Surrogate-model predictions

compound & functional & remark & result \\
\hline
YbPd(111) (Pm-3m) grown on CdSe(10-10) (P63mc) & ML-predicted r2SCAN+rVV10 & this method failed a lab check: work of separation & ideal work of separation (W_sep) 1.75 J m⁻² \\
ScRh3(100) (Pm-3m) grown on NiGe(001) (Pnma) & ML-predicted r2SCAN+rVV10 & - & ideal work of separation (W_sep) 4.01 J m⁻² \\
I4/mcm Ta2Ni(110) on P42/nmc ZrO2(001) & ML-predicted r2SCAN+rVV10 & this method failed a lab check: work of separation & ideal work of separation (W_sep) 3.11 J m⁻² \\
HfO2(100) (P42/nmc) grown on ZrO2(110) (Pca21) & ML-predicted r2SCAN+rVV10 & - & ideal work of separation (W_sep) 3.89 J m⁻² \\
Hf5Te4(110) (I4/m) grown on In(110) (I4/mmm) & ML-predicted r2SCAN+rVV10 & - & ideal work of separation (W_sep) 0.98 J m⁻² \\
Cmcm Pd3Te2(110) on R-3m Ba2NF(01-12) & ML-predicted r2SCAN+rVV10 & this method failed a lab check: work of separation & ideal work of separation (W_sep) 1.15 J m⁻² \\
Ta(110) (Im-3m) grown on CaAg(010) (Cmcm) & ML-predicted r2SCAN+rVV10 & - & ideal work of separation (W_sep) 2.05 J m⁻² \\
BaNb7O9(001) (P4/mmm) grown on YGe(001) (Cmcm) & ML-predicted r2SCAN+rVV10 & - & ideal work of separation (W_sep) 1.5 J m⁻² \\
Zr(0001) (P63/mmc) grown on GeSb2Te4(0001) (R-3m) & ML-predicted r2SCAN+rVV10 & this method failed a lab check: work of separation & ideal work of separation (W_sep) 1.94 J m⁻² \\
MgB2(10-10) (P6/mmm) grown on Pd3Sn(100) (Pm-3m) & ML-predicted r2SCAN+rVV10 & - & ideal work of separation (W_sep) 3.7 J m⁻² \\
TiAl(110) (P4/mmm) grown on CaMg2Bi2(0001) (P-3m1) & ML-predicted r2SCAN+rVV10 & this method failed a lab check: work of separation & ideal work of separation (W_sep) 1.4 J m⁻² \\
Hf(0001) on rock salt-type KBr(110) & ML-predicted r2SCAN+rVV10 & this method failed a lab check: a work of adhesion's change between two substrates & separation work 0.73 J m⁻² \\